compound  theory  remark  effective work function [eV]
Ir3Ba on amorphous HfSiO4, with 4.5 interfacial O atoms per nm²  ML-r2SCAN  a learned potential made the glass; this method failed a lab check  4.09
IrIn on amorphous Al2O3  ML-r2SCAN  a learned potential made the glass; this method failed a lab check  4.14
largely disordered TiZr on amorphous ZrO2  ML-r2SCAN  a learned potential made the glass; this method failed a lab check  3.61
crystalline Ta3MoN4 on amorphous ZrO2  ML-r2SCAN  a learned potential made the glass; this method failed a lab check  4.44
crystalline HfPbC2 on amorphous HfO2, with 7 interfacial O atoms per nm²  ML-r2SCAN  a learned potential made the glass; this method failed a lab check  4.07
crystalline Hf3TaN4 on amorphous Al2O3  ML-r2SCAN  a learned potential made the glass; this method failed a lab check  4.93
MoTa on amorphous HfSiO4 with 7 O/nm² between them  ML-r2SCAN  a learned potential made the glass; this method failed a lab check  4.61
crystalline Re on amorphous HfSiO4, with 7 interfacial O atoms per nm²  ML-r2SCAN  a learned potential made the glass; this method failed a lab check  5.36
RuTi on amorphous Al2O3, with 4.5 interfacial O atoms per nm²  ML-r2SCAN  a learned potential made the glass; this method failed a lab check  4.27
SbW on amorphous Al2O3  ML-r2SCAN  a learned potential made the glass; this method failed a lab check  4.61
crystalline WTaC2 on amorphous HfO2  ML-r2SCAN  a learned potential made the glass; this method failed a lab check  4.04
crystalline Mo3WC4 on amorphous HfO2, with 2 interfacial O atoms per nm²  ML-r2SCAN  a learned potential made the glass; this method failed a lab check  4.87